Estimated by a model fitted to DFT

{"compound": "InTe(110) [Fm-3m] deposited on Si3Ge(112) [P-4m2] [diamond structure (110)]", "method": "surrogate r2SCAN+rVV10", "remark": "this method failed a lab check: work of separation", "work of separation [J/m²]": 1.39}